Calculated results with some random noise added

According to approximate hybrid DFT (HSE06), interstitial O neighboring substitutional Zr on the In site in bixbyite indium(III) oxide (Ia-3) has a pair binding energy for Zr_In[+] + O_i[0] ⇌ (Zr_In–O_i)[+] (energy released on pairing) of 0.28 eV.

According to approximate hybrid DFT (HSE06), substitutional P on the Si site neighboring substitutional B on the Si site in low quartz (silica) has a pair binding energy for B_Si[0] + P_Si[+] ⇌ (B_Si–P_Si)[+] (energy released on pairing) of -0.06 eV.

At the approximate hybrid DFT (HSE06) level, a H interstitial neighboring Pd on a lattice site in diamond cubic silicon (Fd-3m) shows a pair binding energy for Pd_Si[0] + H_i[+] ⇌ (Pd_Si–H_i)[+] (energy released on pairing) of 0.96 eV.

At the approximate hybrid DFT (HSE06) level, N on O's site next to interstitial H in MgO (Fm-3m) shows a pair binding energy for neutral defects (energy released on pairing) of 5.91 eV.

According to approximate hybrid DFT (HSE06), a N interstitial neighboring a N interstitial in 4H-silicon carbide (remark: N_i can rearrange into a lower defect) has a pair binding energy for neutral defects (energy released on pairing) of 2.19 eV.

At the approximate hybrid DFT (HSE06) level, substitutional W on the Hf site neighboring substitutional Sr on the Hf site in ordered Hf0.5Zr0.5O2 (Pc) (an ordered alloy) (remark: some electrons of Sr_Hf–W_Hf(-5) may be the host's own; Sr_Hf–W_Hf(-5) may not be converged; some electrons of W_Hf(-3) may be the host's own) shows a pair binding energy for Sr_Hf[2-] + W_Hf[3-] ⇌ (Sr_Hf–W_Hf)[5-] (energy released on pairing) of -0.16 eV.

According to approximate hybrid DFT (HSE06), Sn on Ge's site next to interstitial H in diamond-cubic Ge (Fd-3m) has a pair binding energy for Fermi energy at the conduction band edge (energy released on pairing) of -0.05 eV.

According to approximate hybrid DFT (HSE06), substitutional Y on the Hf site neighboring substitutional Ti on the Hf site in monoclinic hafnia has a pair binding energy for neutral defects (energy released on pairing) of 0.6 eV.

According to approximate hybrid DFT (HSE06), As on N's site next to interstitial N in wurtzite GaN (P63mc) has a pair binding energy for As_N[0] + N_i[0] ⇌ (As_N–N_i)[0] (energy released on pairing) of -0.59 eV.

At the approximate hybrid DFT (HSE06) level, Be on Al's site next to Ga on Al's site in wurtzite AlN (P63mc) shows a pair binding energy for neutral defects (energy released on pairing) of 0.08 eV.

According to approximate hybrid DFT (HSE06), a Zn-site vacancy neighboring substitutional Al on the Ga site in IGZO (P2/m) (an ordered alloy) (remark: Al_Ga–v_Zn can rearrange into a lower defect) has a pair binding energy for Fermi energy at mid-gap (energy released on pairing) of -0.17 eV.

According to approximate hybrid DFT (HSE06), an O-site vacancy neighboring substitutional B on the Be site in bromellite (beryllium oxide) (remark: B_Be–v_O can rearrange into a lower defect) has a pair binding energy for B_Be[+] + V_O[0] ⇌ (B_Be–V_O)[+] (energy released on pairing) of 0.1 eV.

At the approximate hybrid DFT (HSE06) level, Mg on Zn's site next to S on O's site in wurtzite ZnO (P63mc) shows a pair binding energy for Mg_Zn[0] + S_O[0] ⇌ (Mg_Zn–S_O)[0] (energy released on pairing) of -0.32 eV.